# Values estimated by a neural network for possibly hypothetical materials

Sr3Ba6Si2GeO15 (#1); ML-hybrid DFT (HSE06); predicted band gap 5.34 eV
Rb2O5 (P212121); ML-G0W0 with spin-orbit coupling; predicted band gap 4.40 eV
melilite-type MgBa2Ge2O7; ML-hybrid DFT (HSE06); predicted band gap 5.49 eV
Cd9Te7Se2 (Cmc21); ML-hybrid DFT (HSE06); predicted band gap 1.47 eV
Mo6Ni3GeN2 (C2); ML-hybrid DFT (HSE06); predicted band gap 0.00 eV
Cu7Fe5 (#12); ML-hybrid DFT (HSE06); predicted band gap 0.00 eV
Ag3La3As4 (#220); ML-hybrid DFT (HSE06); predicted band gap 1.22 eV
In2FeLa3 (#62); ML-hybrid DFT (HSE06); predicted band gap 0.00 eV
NaCrP2S7 (C2); ML-hybrid DFT (HSE06); predicted band gap 3.11 eV
Ce3S4 (#220); ML-hybrid DFT (HSE06); predicted band gap 0.04 eV
ScMg2AgS4 (#65); ML-hybrid DFT (HSE06); predicted band gap 1.93 eV
lithium orthoniobate (#218); ML-hybrid DFT (HSE06); predicted band gap 6.01 eV